Surrogate-model predictions

We ran ML-predicted r2SCAN+rVV10 on a film of YSi2(10-11) [P6/mmm] on HoHg(100) [Pm-3m] and found that its work of separation is 2.35 J/m².
When a film of Lu2WO6(001) [P2/c] on Cs2SnCl6(110) [Fm-3m] is calculated with ML-predicted r2SCAN+rVV10, the work of separation is 0.58 J/m².
When a film of Hf(10-11) [P63/mmc] on Ni3Sn4(001) [C2/m] is calculated with ML-predicted r2SCAN+rVV10, the work of separation is 3.36 J/m².
We ran ML-predicted r2SCAN+rVV10 on a film of WC(11-20) [P-6m2] on KF(100) [Fm-3m] (remark: this method failed a lab check: work of separation) and found that its work of separation is 0.51 J/m².
When a film of RuSb2(110) [Pnnm] on ScPdSb(110) [F-43m] is calculated with ML-predicted r2SCAN+rVV10, the work of separation is 1.57 J/m².
When a film of Tc(0001) [P63/mmc] on ZrTe5(010) [Cmcm] is calculated with ML-predicted r2SCAN+rVV10, the work of separation is 1.42 J/m².
When a film of K(110) [Im-3m] on Y2C(10-14) [R-3m] is calculated with ML-predicted r2SCAN+rVV10, the work of separation is 0.5 J/m².
When Fm-3m Cu(110) on Pnma Ni2Si(100) is calculated with ML-predicted r2SCAN+rVV10, the work of separation is 3.97 J/m².
We ran ML-predicted r2SCAN+rVV10 on a film of WC(10-10) [P-6m2] on LaMg3(110) [Fm-3m] and found that its work of separation is 3.27 J/m².
We ran ML-predicted r2SCAN+rVV10 on the rhenium diboride-type ReB2(11−20)–TiAl(101) interface (remark: this method has passed no lab check, and failed one on pairs that react) and found that its work of separation is 4.85 J/m².
When a film of HoTl(110) [Pm-3m] on TiAl3(001) [I4/mmm] is calculated with ML-predicted r2SCAN+rVV10, the work of separation is 2.46 J/m².
We ran ML-predicted r2SCAN+rVV10 on the rock salt-type VC(110)–Cu(001) interface (remark: this method has passed no lab check, and failed one on pairs that react) and found that its work of separation is 3.77 J/m².
We ran ML-predicted r2SCAN+rVV10 on I-42m Cu2ZnSiTe4(110) on Pnma LaYO3(100) and found that its work of separation is 0.83 J/m².
We ran ML-predicted r2SCAN+rVV10 on a film of TaSb2(001) [C2/m] on TbPO4(110) [I41/amd] (remark: this method failed a lab check: work of separation) and found that its work of separation is 1.25 J/m².
When Fd-3m SrPd2(110) on R3m BaTiO3(11-20) is calculated with ML-predicted r2SCAN+rVV10 (remark: this method failed a lab check: work of separation), the work of separation is 1.32 J/m².
When a film of Pd2B(101) [Pnnm] on MoP(0001) [P-6m2] is calculated with ML-predicted r2SCAN+rVV10, the work of separation is 4.4 J/m².
We ran ML-predicted r2SCAN+rVV10 on a film of B13C2(01-12) [R-3m] on NbIr3(110) [Pm-3m] and found that its work of separation is 4.58 J/m².
We ran ML-predicted r2SCAN+rVV10 on a film of Ta(110) [Im-3m] on SiO2(101) [I-42d] (remark: this method failed a lab check: work of separation) and found that its work of separation is 2.67 J/m².
When a film of Ag(111) [Fm-3m] on Sn(101) [I41/amd] is calculated with ML-predicted r2SCAN+rVV10, the work of separation is 1.51 J/m².
When a film of SrPd2(111) [Fd-3m] on AlN(11-20) [P63mc] is calculated with ML-predicted r2SCAN+rVV10 (remark: this method failed a lab check: work of separation), the work of separation is 1.61 J/m².
When the Ti-ended 211 MAX-type Ti2SC(0001)–CuPd(110) interface is calculated with ML-predicted r2SCAN+rVV10 (remark: this method has passed no lab check, and failed one on pairs that react), the work of separation is 4.65 J/m².
When a film of Ba3Nb2O8(01-12) [R-3m] on Mg2Sn(110) [Fm-3m] is calculated with ML-predicted r2SCAN+rVV10, the work of separation is 0.76 J/m².
We ran ML-predicted r2SCAN+rVV10 on a film of V8N(100) [P42/mnm] on Cs(110) [Im-3m] and found that its work of separation is 0.84 J/m².
We ran ML-predicted r2SCAN+rVV10 on P63/mmc MoSe2(0001) on I4/m CsAgO(100) and found that its work of separation is 0.2 J/m².
When a film of Fe(110) [Im-3m] on KLaO2(0001) [R-3m] is calculated with ML-predicted r2SCAN+rVV10 (remark: this method failed a lab check: work of separation), the work of separation is 0.51 J/m².
When Ir(001) on VSi2(0001) (C40 structure) is calculated with ML-predicted r2SCAN+rVV10 (remark: this method has passed no lab check, and failed one on pairs that react), the work of separation is 5.66 J/m².
When Fm-3m Au(111) on Pm-3m YAg(111) is calculated with ML-predicted r2SCAN+rVV10, the work of separation is 3.21 J/m².
We ran ML-predicted r2SCAN+rVV10 on a film of Bi(0001) [R-3m] on ZrB2(10-11) [P6/mmm] and found that its work of separation is 1.05 J/m².
We ran ML-predicted r2SCAN+rVV10 on a film of TiW(110) [Fd-3m] [bcc (110)] on Nb3Au(110) [Pm-3n] and found that its work of separation is 4.71 J/m².
When the Sr-ended cubic perovskite-type SrMoO3(001)–Sr(111) interface is calculated with ML-predicted r2SCAN+rVV10 (remark: this method has passed no lab check, and failed one on pairs that react), the work of separation is 0.92 J/m².
When a film of LaZn(100) [Pm-3m] on NiSi(011) [Pnma] is calculated with ML-predicted r2SCAN+rVV10, the work of separation is 3.03 J/m².
When a film of Os(10-10) [P63/mmc] on ScAs(100) [Fm-3m] is calculated with ML-predicted r2SCAN+rVV10, the work of separation is 2.99 J/m².